Estimates, from a fitted model

For each compound: ML-estimated optical dielectric constant; ML-estimated incompressibility [GPa]; ML-estimated band gap [electronvolts]; ML-estimated Debye temperature θ_D [K]
HgXe3Br7 4.9, 10.0, 2.13, 95.4
Al0.96In0.04N 4.3, 203, 5.54, 891
Cu2ZnSnS0.97Te3.03 11, 55, 0.88, 226
Fe2HfO6Si 3.7, 148, 2.78, 464
Cu0.1Te0.9 22, 25.0, 0.65, 154
GaKMo2O8 3.3, 30.8, 4.03, 304
CdO7S2 2.6, 29.8, 6.03, 302
CrF12Na6 2.0, 33.5, 3.79, 350
Ca3Nb2CuSe9 7.9, 46.6, 1.24, 232
IN 5.9, 10.0, 2.05, 120
Br3ClNa2Sn 3.7, 16.2, 2.85, 169
GaInS3TeZn 6.1, 43.5, 2.59, 256
Al0.64In0.13Ga0.23N0.8P0.2 5.3, 155, 3.22, 636
EuO3Sm 4.3, 143, 3.69, 380
CuO6Ta2 5.1, 197, 2.59, 435
F13Rb4Sm3 2.1, 39.1, 9.78, 251
AgI4Rb3 3.1, 12.6, 4.00, 112
KPSe4Sn (space group Pnnm) 6.5, 16.6, 1.92, 159
AlSe (space group R3m) 6.2, 30.7, 2.33, 249
Mn0.1TeZn0.9 7.4, 47.9, 2.29, 211
NaGaSe2 5.4, 30.9, 2.93, 207
BiPSe2Te 16, 36.6, 0.61, 169
AsDyS4 5.9, 43.2, 2.38, 253
Cl3CoK 2.9, 22.1, 3.54, 212